Task: estimate the ML-r2SCAN with HSE06's shift result for Se0.51Ge0.42As0.07 glass (remark: a learned potential made the glass; this method failed a lab check).
Answer: estimated Tauc-plot optical bandgap 1.0 eV

Q: What does ML-r2SCAN with HSE06's shift give for Ta0.77Al0.15Nb0.08Ox glass (remark: a learned potential made the glass; this method failed a lab check)?
A: The estimated Tauc-plot optical bandgap is 4.6 eV.

Q: What does ML-r2SCAN with HSE06's shift give for amorphous P36Si26B22Al16 oxide (remark: a learned potential made the glass; this method failed a lab check)?
A: The estimated Tauc-plot optical bandgap is 7.6 eV.

Q: What does ML-r2SCAN with HSE06's shift give for As0.86Ge0.14 glass (remark: a learned potential made the glass; this method failed a lab check)?
A: The estimated Tauc-plot optical bandgap is 0.9 eV.

Task: estimate the ML-r2SCAN with HSE06's shift result for Zr0.45La0.26Hf0.16Ta0.13Ox glass (remark: a learned potential made the glass; this method failed a lab check).
Answer: estimated Tauc-plot optical bandgap 5.1 eV

Task: estimate the ML-r2SCAN with HSE06's shift result for Se0.57Ge0.23Sb0.2 glass (remark: a learned potential made the glass; this method failed a lab check).
Answer: estimated Tauc-plot optical bandgap 1.2 eV

Q: What does ML-r2SCAN with HSE06's shift give for amorphous Si55Ca23Sr14Na8 oxide (remark: a learned potential made the glass; this method failed a lab check)?
A: The estimated Tauc-plot optical bandgap is 6.2 eV.

Task: estimate the ML-r2SCAN with HSE06's shift result for AlYOx glass (Al:Y = 72:28) (remark: a learned potential made the glass; this method failed a lab check).
Answer: estimated Tauc-plot optical bandgap 5.8 eV

Q: What does ML-r2SCAN with HSE06's shift give for Te0.59S0.21Sb0.2 glass (remark: a learned potential made the glass; this method failed a lab check)?
A: The estimated Tauc-plot optical bandgap is 0.6 eV.

Q: What does ML-r2SCAN with HSE06's shift give for Ge0.43Se0.28Te0.15P0.14 glass (remark: a learned potential made the glass; this method failed a lab check)?
A: The estimated Tauc-plot optical bandgap is 0.6 eV.

Task: estimate the ML-r2SCAN with HSE06's shift result for In0.5Sn0.35W0.15Ox glass (remark: a learned potential made the glass; this method failed a lab check).
Answer: estimated Tauc-plot optical bandgap 3.1 eV

Q: What does ML-r2SCAN with HSE06's shift give for Se0.51Ge0.28Te0.14As0.07 glass (remark: a learned potential made the glass; this method failed a lab check)?
A: The estimated Tauc-plot optical bandgap is 1.2 eV.

Q: What does ML-r2SCAN with HSE06's shift give for amorphous La53Zr42Si5 oxide (remark: a learned potential made the glass; this method failed a lab check)?
A: The estimated Tauc-plot optical bandgap is 5.2 eV.

Q: What does ML-r2SCAN with HSE06's shift give for gallium aluminum zirconium oxynitride glass (Ga0.6Al0.28Zr0.12O0.639N0.614) (remark: a learned potential made the glass; this method failed a lab check)?
A: The estimated Tauc-plot optical bandgap is 3.3 eV.

Task: estimate the ML-r2SCAN with HSE06's shift result for silicon boron barium oxynitride glass (Si0.66B0.17Ba0.17O0.552N0.795) (remark: a learned potential made the glass; this method failed a lab check).
Answer: estimated Tauc-plot optical bandgap 4.6 eV

Task: estimate the ML-r2SCAN with HSE06's shift result for Te0.44As0.33Hf0.23 glass (remark: a learned potential made the glass; this method failed a lab check).
Answer: estimated Tauc-plot optical bandgap 1.1 eV

Q: What does ML-r2SCAN with HSE06's shift give for Al0.63P0.37Ox glass (remark: a learned potential made the glass; this method failed a lab check)?
A: The estimated Tauc-plot optical bandgap is 6.7 eV.

Task: estimate the ML-r2SCAN with HSE06's shift result for amorphous La62P38 oxide (remark: a learned potential made the glass; this method failed a lab check).
Answer: estimated Tauc-plot optical bandgap 6.1 eV

Task: estimate the ML-r2SCAN with HSE06's shift result for amorphous Ir oxynitride with 31% N (remark: a learned potential made the glass; this method failed a lab check).
Answer: estimated Tauc-plot optical bandgap 2.9 eV

Task: estimate the ML-r2SCAN with HSE06's shift result for yttrium zirconium magnesium oxynitride glass (Y0.82Zr0.11Mg0.07O0.579N0.627) (remark: a learned potential made the glass; this method failed a lab check).
Answer: estimated Tauc-plot optical bandgap 2.9 eV

Task: estimate the ML-r2SCAN with HSE06's shift result for amorphous Nb51In32Te17 (remark: a learned potential made the glass; this method failed a lab check).
Answer: estimated Tauc-plot optical bandgap 2.0 eV

Task: estimate the ML-r2SCAN with HSE06's shift result for amorphous Ni76Hf17Ti7 oxide (remark: a learned potential made the glass; this method failed a lab check).
Answer: estimated Tauc-plot optical bandgap 4.2 eV

Q: What does ML-r2SCAN with HSE06's shift give for amorphous Al54Ge44Ti2 oxide (remark: a learned potential made the glass; this method failed a lab check)?
A: The estimated Tauc-plot optical bandgap is 4.6 eV.

Task: estimate the ML-r2SCAN with HSE06's shift result for aluminum hafnium oxynitride glass (Al0.8Hf0.2O1.35N0.167) (remark: a learned potential made the glass; this method failed a lab check).
Answer: estimated Tauc-plot optical bandgap 5.1 eV

Task: estimate the ML-r2SCAN with HSE06's shift result for Si0.42Al0.29B0.29Ox glass (remark: a learned potential made the glass; this method failed a lab check).
Answer: estimated Tauc-plot optical bandgap 7.0 eV

Q: What does ML-r2SCAN with HSE06's shift give for Si0.74Zr0.19Y0.07Ox glass (remark: a learned potential made the glass; this method failed a lab check)?
A: The estimated Tauc-plot optical bandgap is 6.0 eV.

Q: What does ML-r2SCAN with HSE06's shift give for amorphous Zr60Mo24Sn16 oxide (remark: a learned potential made the glass; this method failed a lab check)?
A: The estimated Tauc-plot optical bandgap is 3.9 eV.

Q: What does ML-r2SCAN with HSE06's shift give for Al0.57Hf0.26Si0.17Ox glass (remark: a learned potential made the glass; this method failed a lab check)?
A: The estimated Tauc-plot optical bandgap is 6.0 eV.

Q: What does ML-r2SCAN with HSE06's shift give for SnHfZrOx glass (Sn:Hf:Zr = 49:33:18) (remark: a learned potential made the glass; this method failed a lab check)?
A: The estimated Tauc-plot optical bandgap is 3.7 eV.

Task: estimate the ML-r2SCAN with HSE06's shift result for amorphous As6Si75Sb19 (remark: a learned potential made the glass; this method failed a lab check).
Answer: estimated Tauc-plot optical bandgap 0.9 eV

Task: estimate the ML-r2SCAN with HSE06's shift result for Zr0.5Nb0.35Bi0.15Ox glass (remark: a learned potential made the glass; this method failed a lab check).
Answer: estimated Tauc-plot optical bandgap 4.1 eV

Q: What does ML-r2SCAN with HSE06's shift give for amorphous La33Si30O26Ge11 oxide (remark: a learned potential made the glass; this method failed a lab check)?
A: The estimated Tauc-plot optical bandgap is 6.0 eV.